Properties predicted by machine learning for known or invented materials (not first-principles results).

ML-HSE06 run on LiBa2NpO6 (C2/m) finished: predicted band gap = 2.98 eV